tetragonal K₂MgH₄ (I4/mmm), Sr on the K site by ML-r2SCAN with HSE06 band edges (remark: further charges may be stable) => E(+/0) - E_VBM 4.4 eV